At the ML-r2SCAN+rVV10 level, the (001) face of CsO$_{4}$Y in P4/nbm shows an IP of 1.97 eV.

According to ML-r²SCAN, the (001) face of AgFSSr in P4/nmm has an IP of 5.22 eV.

According to ML-r²SCAN, the (010) face of PRuS in P2$_{1}$/c has an IP of 5.24 eV.

According to ML-r2SCAN+rVV10, the (10$\bar{1}$4) face of AcSb$_{3}$Sr$_{3}$ in R$\bar{3}$ has an IP of 3.70 eV.

According to ML-r2SCAN+rVV10, the (131) face of S$_{3}$Y$_{2}$ in C2/m has an IP of 5.75 eV.

According to ML-r²SCAN, the (20$\bar{1}$) face of Ag$_{15}$Au$_{3}$F$_{27}$LiNi in P2$_{1}$ has an IP of 6.50 eV.

At the ML-r2SCAN+rVV10 level, the (01$\bar{1}$) face of As$_{7}$CFIn$_{8}$S$_{31}$ in P1 shows an IP of 6.01 eV.

At the ML-r²SCAN level, the (010) face of GeNaO$_{4}$Sc in Pnma shows an IP of 6.20 eV.

According to ML-r²SCAN, the (113) face of BeRb$_{2}$Te in P4/mmm has an IP of 2.54 eV.

At the ML-r²SCAN level, the (10$\bar{1}$) face of CaO$_{7}$SrTe$_{7}$Y$_{8}$ in P2$_{1}$/m shows an IP of 4.56 eV.

According to ML-r²SCAN, the (110) face of Cs$_{2}$F$_{6}$GaNa in Fm$\bar{3}$m has an IP of 7.92 eV.

According to ML-r²SCAN, the (110) face of C$_{5}$O$_{4}$ in I$\bar{4}$3m has an IP of 7.71 eV.